## RuThSi3 [#107]
ML-DFT-r2SCAN results
elastic constant (C11): 233 GPa

## Hg2Au9La3 [#71]
ML-DFT-r2SCAN results
density: 13.7 g/cm³